{"formula": "NbRh3 (111)/MoSe2 (0001)", "xc": "ML-r²SCAN+rVV10 with HSE06 band edges", "remark": "this method failed a lab check", "Schottky barrier to the conduction band [eV]": 0.5}
{"formula": "a-SiBAlPOx (Si:B:Al:P = 36:32:18:14)", "xc": "ML-r²SCAN with HSE06's shift", "remark": "a learned potential made the glass; this method failed a lab check", "predicted E_g (Tauc) [eV]": 7.5}
{"formula": "KMnMoO4F", "sg": "C2/c, No. 15", "case": "(001)-oriented surface", "xc": "ML-r2SCAN meta-GGA", "E_vac − E_VBM [eV]": 4.8}
{"formula": "Cu3Co2W2O12", "sg": "Pm", "xc": "ML-HSE06 hybrid DFT", "high-frequency dielectric constant": 5.4}
{"formula": "AgFeCl5", "sg": "P2/m, No. 10", "xc": "ML-HSE06 hybrid DFT", "high-frequency dielectric constant": 4.7}
{"formula": "TiVFPd", "sg": "F-43m, No. 216", "xc": "ML-r2SCAN meta-GGA", "free-carrier plasma frequency [eV]": 2.3}
{"formula": "Al5NiSe2IO18", "sg": "I-4c2, No. 120", "case": "(110)-oriented surface, from the bulk band edges", "xc": "ML-HSE06 hybrid DFT", "E_vac − E_VBM [eV]": 8.8}
{"formula": "KLiTeF6", "sg": "P312, No. 149", "xc": "ML-r²SCAN+rVV10", "m_e* [mₑ]": 1.8}
{"formula": "Pm (0001)/trigonal GeO2 (10-10)", "xc": "ML-r²SCAN+rVV10 with HSE06 band edges", "remark": "this method failed a lab check; 4f levels left out", "Schottky barrier to the conduction band [eV]": 0.3}
{"formula": "ordered Mg0.2Zn0.8S", "sg": "P3m1, No. 156", "xc": "ML-r2SCAN meta-GGA", "remark": "without LO-TO splitting", "maximum zone-center phonon frequency (no LO-TO splitting) [cm⁻¹]": 409}
{"formula": "CaGe2O5", "sg": "Pbam, No. 55", "case": "point defect P_O", "xc": "ML-r²SCAN with HSE06 band edges", "remark": "further charges may be stable", "charge-state transition level (0/-1) referenced to the VBM [eV]": 3.3}
{"formula": "Ba2W2N5", "sg": "C2/m, No. 12", "case": "(001)-oriented surface", "xc": "ML-r2SCAN meta-GGA", "work function [eV]": 1.5}
{"formula": "YCrWO6", "sg": "P-31c, No. 163", "xc": "ML-r²SCAN+U", "G-modulus [GPa]": 77}
{"formula": "HfTi5Pd6", "sg": "Cmmm, No. 65", "xc": "ML-r2SCAN meta-GGA", "compression modulus [GPa]": 161}
{"formula": "TiIrPb", "sg": "I-4c2, No. 120", "case": "(001)-oriented surface", "xc": "ML-r2SCAN meta-GGA", "E_surf [J/m2]": 1.2}
{"formula": "BaCoSi2", "sg": "Cmcm, No. 63", "case": "(010)-oriented surface", "xc": "ML-RPBE", "energy of carbon adsorption with the revised Perdew–Burke–Ernzerhof (RPBE) functional [eV]": 3.0}
{"formula": "Sr3Sc4O9", "sg": "P-1, No. 2", "case": "point defect O_i", "xc": "an ML model of the study of a defect (r²SCAN, against HSE06's band edges)", "remark": "further charges may be stable", "ΔE_f of the defect at midgap under optimal growth conditions for its formation [eV]": 0.7}
{"formula": "a-ZrTaInNbOx (Zr:Ta:In:Nb = 63:22:9:6)", "xc": "ML-r2SCAN meta-GGA", "remark": "a learned potential made the glass", "static dielectric constant": 22}
{"formula": "Ca2Ti7O16", "sg": "P-4b2, No. 117", "case": "calcium vacancy (V_Ca) diffusion, ion charge: 2, path: the easiest", "xc": "ML-r²SCAN on a learned potential's paths", "barrier height for migration [eV]": 1.3}
{"formula": "MnP4 (manganese tetraphosphide)", "sg": "P-1, No. 2", "case": "point defect Se_P, growth conditions giving the lowest defect formation energy", "xc": "ML-r²SCAN with HSE06 band edges", "remark": "further charges may be stable", "formation energy for E_F in the middle of the band gap [eV]": 1.2}
{"formula": "YCdPSe", "sg": "P3m1", "case": "neutral P vacancy, P-rich", "xc": "ML-r²SCAN+rVV10", "formation enthalpy [eV]": 2.9}
{"formula": "Si0.5625Ge0.3125Sn0.125/Si0.90625Sn0.09375 on Si(001)", "xc": "ML-HSE06+SOC", "remark": "this method failed a lab check", "valence band offset of Si0.5625Ge0.3125Sn0.125 with respect to Si0.90625Sn0.09375 [eV]": 0.4}
{"formula": "Rb2PtS2", "sg": "Immm, No. 71", "xc": "ML-r²SCAN+rVV10", "enthalpy of formation [eV/atom]": -1.1}
{"formula": "NaEuP4O12", "sg": "P21, No. 4", "xc": "ML-r2SCAN meta-GGA", "compression modulus [GPa]": 51}